{"formula": "AlSb(001)/NbB2 interface", "xc": "ML-DFT-r2SCAN", "specific interfacial energy [J m⁻²]": 1.36}
{"formula": "GaAs(100)/BaSi interface", "xc": "ML-DFT-r2SCAN", "specific interfacial energy [J m⁻²]": -0.72}
{"formula": "TaPt3 on InAlAs2(110)", "xc": "ML-DFT-r2SCAN", "specific interfacial energy [J m⁻²]": 0.81}
{"formula": "AlAs(110)/RhSi interface", "xc": "ML-DFT-r2SCAN", "specific interfacial energy [J m⁻²]": 1.27}
{"formula": "AlGaSb2(001)/TiAl3 interface", "xc": "ML-DFT-r2SCAN", "specific interfacial energy [J m⁻²]": 1.14}
{"formula": "AlGaN2(0001)/Ba interface", "xc": "ML-DFT-r2SCAN", "specific interfacial energy [J m⁻²]": 0.81}
{"formula": "Ge(100)/ScAs interface", "xc": "ML-DFT-r2SCAN", "specific interfacial energy [J m⁻²]": 0.97}
{"formula": "GaN(10-10)/Nb5Si3 interface", "xc": "ML-DFT-r2SCAN", "specific interfacial energy [J m⁻²]": 1.86}